Machine-learning estimates, not calculations

[ML-r2SCAN+rVV10] P6/mmm LaGa2(10-12) on F-43m InP(110) (remark: this method failed a lab check: work of separation): work of separation (WoS) = 1.8 J/m²
[ML-r2SCAN+rVV10] RbDyO₂(10-14)/copper tantalum sulfide (110) interface: work of separation (WoS) = 1 J/m²
[ML-r2SCAN+rVV10] Pnma Nb2C(100) on I41/amd GdVO4(110) (remark: this method failed a lab check: work of separation): work of separation (WoS) = 2.2 J/m²
[ML-r2SCAN+rVV10] tantalum diboride (0001)/CaSnF₆(01-12) interface (remark: this method failed a lab check: work of separation): work of separation (WoS) = 2.4 J/m²
[ML-r2SCAN+rVV10] zinc(10-10)/SrCaGe(100) interface (remark: this method failed a lab check: work of separation): work of separation (WoS) = 1.2 J/m²
[ML-r2SCAN+rVV10] niobium arsenide (101)/platinum(II) sulfide (100) interface (remark: this method failed a lab check: work of separation): work of separation (WoS) = 2.3 J/m²
[ML-r2SCAN+rVV10] nickel monoboride (010)/silver subfluoride (10-10) interface: work of separation (WoS) = 1.9 J/m²
[ML-r2SCAN+rVV10] ThIr₅(0001)/cobalt distannide (110) interface: work of separation (WoS) = 4.2 J/m²
[ML-r2SCAN+rVV10] lanthanum oxyfluoride (001)/aluminum phosphide (110) interface: work of separation (WoS) = 1.5 J/m²
[ML-r2SCAN+rVV10] TiIr₃(100)/calcium(100) interface: work of separation (WoS) = 3.2 J/m²
[ML-r2SCAN+rVV10] YAG(110)/lead fluoride (110) interface: work of separation (WoS) = 1.3 J/m²
[ML-r2SCAN+rVV10] chromium(100)/strontium stannate (010) interface (remark: this method failed a lab check: work of separation): work of separation (WoS) = 2.7 J/m²
[ML-r2SCAN+rVV10] niobium(110)/silver copper sulfide (110) interface (remark: this method failed a lab check: work of separation): work of separation (WoS) = 2.9 J/m²
[ML-r2SCAN+rVV10] lithium(100)/TmMg(100) interface: work of separation (WoS) = 1.5 J/m²
[ML-r2SCAN+rVV10] AuSn(0001)/dysprosium dihydride (110) interface: work of separation (WoS) = 2 J/m²
[ML-r2SCAN+rVV10] barium peroxide (001)/cubic cesium lead bromide (100) interface: work of separation (WoS) = 0.4 J/m²
[ML-r2SCAN+rVV10] P4132 Nb3Al2C(110) on Pnma Ni2Si(001): work of separation (WoS) = 4.2 J/m²
[ML-r2SCAN+rVV10] LaNi₂(100)/cesium hexachlorostannate (100) interface (remark: this method failed a lab check: work of separation): work of separation (WoS) = 1.9 J/m²
[ML-r2SCAN+rVV10] tantalum(110) deposited on molybdenum diboride (10−14) (remark: this method has passed no lab check, and failed one on pairs that react): interfacial cleavage energy = 5.4 J/m²